Estimates, from a fitted model

For each compound: ML-estimated band gap [eV]; ML-estimated Debye temperature θ_D [K]; ML-estimated bulk modulus [GPa]
Be0.9Mg0.1F2 = 11.8 460 28.1
Sc(ClO3)3 = 6.6 290 23.0
HoSeBrO3 = 4.6 230 44.2
KYMo2O6 = 0.9 510 162
ZnPr2S4 = 2.5 290 68
KSm0.3Tb0.7Se4 = 1.6 210 35.5
TbH2F = 3.0 380 78
Tl2SeBr6 = 2.0 120 19.3
Li2BaTiO4 = 5.0 420 73
Rb0.8K0.2SbTe2 = 0.62 140 20.4
AgPS2 = 2.5 200 30.7
Ag2Te2GeSe = 0.48 150 40.5
B0.47Ga0.53P = 2.1 580 123
Re2La2O7 = 0.8 400 152
LaAgP2Se6 = 2.1 190 35.0
Y7O5F11 = 7.8 460 123